F-43m GaN(110) on Pm-3m BaSnO3(100), fit 2
functional: ML-r²SCAN+rVV10
remark: this method failed a lab check
work of separation: 2.0 J/m2

AlB2(0001) (P6/mmm) deposited on CaMg2N2(0001) (P-3m1)
functional: ML-r²SCAN+rVV10
remark: this method failed a lab check
work of separation: 1.4 J/m2

Pnma Ca2Ge(001) on F-43m CdS(100)
functional: ML-r²SCAN+rVV10
remark: this method failed a lab check
work of separation: 1.7 J/m2

RbTmO2(0001) (R-3m) deposited on ScVO4(101) (I41/amd)
functional: ML-r²SCAN+rVV10
remark: this method failed a lab check
work of separation: 0.6 J/m2